Estimates for ideal, clean interfaces

Task: estimate the ML-r2SCAN+rVV10 result for PtGe2(010) [Pnnm] with a SmRh(111) [Pm-3m] overlayer.
Answer: work of separation per unit area 2.94 J/m^2

Q: What does ML-r2SCAN+rVV10 give for AuSn(10-11) [P63/mmc] with a Mo3Te4(01-12) [R-3] overlayer?
A: The work of separation per unit area is 0.75 J/m^2.

Task: estimate the ML-r2SCAN+rVV10 result for Fe3Al(110) [Fm-3m] with a ZrH2(101) [I4/mmm] overlayer.
Answer: work of separation per unit area 2.86 J/m^2

Q: What does ML-r2SCAN+rVV10 give for Fm-3m Cu(100) on I-42d MgSiAs2(001) (remark: this method failed a lab check: work of separation)?
A: The work of separation per unit area is 2.07 J/m^2.